Machine-learning estimates, not calculations

Calculations on P213 CoSi(100) on I-4 Ni3P(100) with estimated r2SCAN+rVV10 yield a work of interfacial separation of 3.6 J m⁻².
With estimated r2SCAN+rVV10, we obtain for the tetragonal CrO2(100)/rhombohedral Ni3Se2(01-12) interface a work of interfacial separation of 1.2 J m⁻².
Calculations on the tetragonal Fe2B(101)/β-BaO2H2(001) interface with estimated r2SCAN+rVV10 (remark: this method failed a lab check: work of separation) yield a work of interfacial separation of 0.9 J m⁻².
Calculations on the delafossite PtCoO2(0001)/hexagonal Ti5Si3(0001) interface with estimated r2SCAN+rVV10 yield a work of interfacial separation of 6.6 J m⁻².
Calculations on P63/mmc Dy(10-10) on P63mc AlN(11-20) with estimated r2SCAN+rVV10 (remark: this method failed a lab check: work of separation) yield a work of interfacial separation of 2.4 J m⁻².
With estimated r2SCAN+rVV10, we obtain for the tetragonal CrO2(100)/MoSi2-type OsAl2(001) interface (remark: this method failed a lab check: work of separation) a work of interfacial separation of 2.9 J m⁻².
Calculations on the tetragonal V3B2(201)/tetragonal ZnSnAs2(110) interface with estimated r2SCAN+rVV10 (remark: this method failed a lab check: work of separation) yield a work of interfacial separation of 2.5 J m⁻².
Calculations on Im-3m W(111) on Fm-3m La(111) with estimated r2SCAN+rVV10 yield a work of interfacial separation of 3.6 J m⁻².
Calculations on Fd-3m Ca2Ta2O7(100) on Pna21 MgSiN2(010) with estimated r2SCAN+rVV10 yield a work of interfacial separation of 1.5 J m⁻².
With estimated r2SCAN+rVV10, we obtain for the tetragonal ZrO2(100)/cubic YN(100) interface a work of interfacial separation of 2.1 J m⁻².
Calculations on the interface between RuAl(110) and Ni2Si(100) (Co2Si type) with estimated r2SCAN+rVV10 (remark: this method has passed no lab check, and failed one on pairs that react) yield a work of separation (WoS) of 3.8 J m⁻².
With estimated r2SCAN+rVV10, we obtain for the D022 NbGa3(001)/rock-salt HoS(100) interface a work of interfacial separation of 2.2 J m⁻².
Calculations on Sc(0001) on RhSi(110) (FeSi structure) with estimated r2SCAN+rVV10 (remark: this method has passed no lab check, and failed one on pairs that react) yield a work of separation (WoS) of 3.7 J m⁻².
Calculations on the fcc Au(100)/monoclinic NdSe2(100) interface with estimated r2SCAN+rVV10 (remark: this method failed a lab check: work of separation) yield a work of interfacial separation of 1.1 J m⁻².
Calculations on F-43m NiMnSb(110) on P4/mmm MnPt(001) with estimated r2SCAN+rVV10 yield a work of interfacial separation of 3 J m⁻².
With estimated r2SCAN+rVV10, we obtain for the cubic LaPt2(111)/orthorhombic YFeO3(110) interface (remark: this method failed a lab check: work of separation) a work of interfacial separation of 2.7 J m⁻².
With estimated r2SCAN+rVV10, we obtain for the cubic Nb3Sn(111)/tetragonal SrWO4(001) interface (remark: this method failed a lab check: work of separation) a work of interfacial separation of 1.5 J m⁻².
Calculations on the CsCl-type PrHg(110)/orthorhombic ScGe(001) interface with estimated r2SCAN+rVV10 yield a work of interfacial separation of 1.7 J m⁻².
With estimated r2SCAN+rVV10, we obtain for the tetragonal BaNb7O9(001)/γ′-Cu3Al(021) interface a work of interfacial separation of 1.4 J m⁻².
Calculations on Fm-3m Ag(111) on Pnma YF3(101) with estimated r2SCAN+rVV10 (remark: this method failed a lab check: work of separation) yield a work of interfacial separation of 0.4 J m⁻².
Calculations on P4/mmm FeNi(001) on P63/mmc Zr(10-10) with estimated r2SCAN+rVV10 yield a work of interfacial separation of 3.6 J m⁻².
Calculations on Im-3m V(110) on C2/c BiO2(11-1) with estimated r2SCAN+rVV10 (remark: this method failed a lab check: work of separation) yield a work of interfacial separation of 5.7 J m⁻².
Calculations on I4/mcm V5Si3(110) on Fm-3m BaS(100) with estimated r2SCAN+rVV10 (remark: this method failed a lab check: work of separation) yield a work of interfacial separation of 1.2 J m⁻².
Calculations on the CrB-type NiB(010)/β′-TaRu(101) interface with estimated r2SCAN+rVV10 yield a work of interfacial separation of 4.3 J m⁻².